{"compound": "CsBeVS3", "space_group": "R3m", "method": "ML-HSE06", "predicted band gap [eV]": 1.80}
{"compound": "SrCsICl2", "space_group": "P21/m, #11", "method": "ML-HSE06", "predicted band gap [eV]": 5.42}
{"compound": "NiGe2O5", "space_group": "Pmma", "method": "ML-HSE06", "predicted band gap [eV]": 3.03}
{"compound": "RbNa2CdBr5", "space_group": "I4/mcm", "method": "ML-HSE06", "predicted band gap [eV]": 3.88}